{"formula": "amorphous Ti0.8Al0.2O1.9 on GaN", "xc": "ML-r²SCAN with hybrid band edges", "remark": "a learned potential made the glass; this method failed a lab check", "conduction-band offset ΔE_c (barrier for electrons) [eV]": 0.81}
{"formula": "Ge/a-Ca0.9Al0.1O1.05 interface", "xc": "ML-r²SCAN with hybrid band edges", "remark": "a learned potential made the glass; this method failed a lab check", "conduction-band offset ΔE_c (barrier for electrons) [eV]": 2.23}
{"formula": "GaN/a-Si0.9Ga0.1O1.67N0.19 interface", "xc": "ML-r²SCAN with hybrid band edges", "remark": "a learned potential made the glass; this method failed a lab check", "conduction-band offset ΔE_c (barrier for electrons) [eV]": 3.42}
{"formula": "monolayer WSe2/a-ScO0.91N0.39 interface", "xc": "ML-r²SCAN with hybrid band edges", "remark": "a learned potential made the glass; this method failed a lab check", "conduction-band offset ΔE_c (barrier for electrons) [eV]": 1.79}
{"formula": "GaN/a-BNdO3 interface", "xc": "ML-r²SCAN with hybrid band edges", "remark": "a learned potential made the glass; this method failed a lab check; 4f levels left out", "conduction-band offset ΔE_c (barrier for electrons) [eV]": 2.55}
{"formula": "monolayer MoTe2/a-GeO2 interface", "xc": "ML-r²SCAN with hybrid band edges", "remark": "a learned potential made the glass; this method failed a lab check", "conduction-band offset ΔE_c (barrier for electrons) [eV]": 0.13}
{"formula": "InAs/a-Al0.6Sc0.4O1.5 interface", "xc": "ML-r²SCAN with hybrid band edges", "remark": "a learned potential made the glass; this method failed a lab check", "conduction-band offset ΔE_c (barrier for electrons) [eV]": 3.64}
{"formula": "monolayer WS2/a-Ba2P2O7 interface", "xc": "ML-r²SCAN with hybrid band edges", "remark": "a learned potential made the glass; this method failed a lab check", "conduction-band offset ΔE_c (barrier for electrons) [eV]": 3.38}